Machine-learning estimates, not calculations

Q: What does surrogate r2SCAN give for Ba(i), q = +2 in InGaAs2 in P-4m2 (ordered zinc-blende)?
A: The migration barrier is 1.2 eV.

Task: estimate the estimated HSE06 result for the +3 state of the interstitial Fe atom in germanium.
Answer: hopping barrier for long-range diffusion 0.73 eV

Task: estimate the estimated HSE06 result for Ru_i with charge +3 in BN in F-43m (zinc-blende).
Answer: migration enthalpy 2.95 eV

Task: estimate the estimated HSE06 result for the interstitial Sn atom carrying total charge +1 in GaSb in F-43m (zinc-blende).
Answer: migration barrier 0.99 eV

Q: What does estimated HSE06 give for mobile interstitial Ga in charge state -1 in WSe2 (bulk 2H)?
A: The long-range migration barrier is 1.3 eV.

Q: What does ML-estimated HSE06 give for C_i in charge state +2 in Si3N4 in P63/m (β-phase)?
A: The migration barrier is 1.07 eV.

Task: estimate the surrogate HSE06 result for Pd_i [+1] in rock-salt MgO.
Answer: migration barrier 0.43 eV

Q: What does ML-HSE06 give for Na(Al) diffusing via V(Al), q = -5 in Al2O3 in R-3c (corundum)?
A: The activation energy for migration is 2.44 eV.

Task: estimate the ML-predicted HSE06 result for Hf migration by the vacancy mechanism in YOF in R-3m (rhombohedral, on Y's site, paired with a vacancy of Y, charge -2).
Answer: rate-limiting migration barrier 3.28 eV

Q: What does ML-DFT-r2SCAN give for interstitial vanadium diffusion in Al$_{5}$Y$_{3}$O$_{12}$ in Ia-3d (garnet, 3+ charge state)?
A: The migration barrier is 1.21 eV.

Task: estimate the ML-r2SCAN result for Pd interstitial in charge state +3 in rutile TiO2.
Answer: migration barrier 1.22 eV

Task: estimate the ML-predicted r2SCAN result for S migration by the vacancy mechanism in GeO2 in P42/mnm (rutile, on O's site, paired with a vacancy of O, charge +2).
Answer: energy barrier for diffusion (excluding formation) 2.58 eV

Q: What does ML-estimated r2SCAN give for Ti_Zn bound to a nearest-neighbour Zn vacancy carrying total charge 0 in zinc-blende ZnTe?
A: The migration barrier is 1.41 eV.

Q: What does ML-predicted r2SCAN give for interstitial Ta diffusion in Sc2O3 in Ia-3 (bixbyite, charge +3)?
A: The activation energy for migration is 2.32 eV.

Q: What does surrogate r2SCAN give for the As_Si-V_Si pair with charge +2 in silicon?
A: The migration barrier is 1.5 eV.

Q: What does ML-r2SCAN give for Ta in interstitial configuration carrying total charge 0 in 3C-SiC?
A: The long-range migration barrier is 1.83 eV.

Task: estimate the ML-r2SCAN result for the -1 state of Lu_Ca–V_Ca pair in CaF2 in Fm-3m (fluorite-type).
Answer: migration enthalpy 2.43 eV

Task: estimate the estimated HSE06 result for interstitial Br atoms, q = +3 in SiGe (ordered zinc-blende).
Answer: migration barrier 1.9 eV

Task: estimate the ML-r2SCAN result for interstitial S with charge 0 in Hf0.5Zr0.5O2 in hafnia's polar orthorhombic form, with Hf and Zr in alternate (001) planes.
Answer: migration energy 0.9 eV

Q: What does ML-predicted r2SCAN give for vacancy-mediated hydrogen diffusion in TiSi2 in Fddd (C54, on Si's site, paired with a vacancy of Si)?
A: The migration energy is 0.76 eV.

Task: estimate the estimated r2SCAN result for Ge_W bound to a nearest-neighbour W vacancy in W in Im-3m (bcc).
Answer: migration barrier 2.19 eV

Task: estimate the estimated HSE06 result for Sb_B + V_B complex in charge state +1 in zinc-blende BAs.
Answer: migration energy 4.4 eV

Task: estimate the estimated r2SCAN result for S on interstitial sites in charge state 0 in HfSiO4 in I41/amd (zircon-type).
Answer: diffusion barrier 0.55 eV

Q: What does ML-r2SCAN give for Pt(i) [+2] in zinc-blende InP?
A: The hopping barrier for long-range diffusion is 1.12 eV.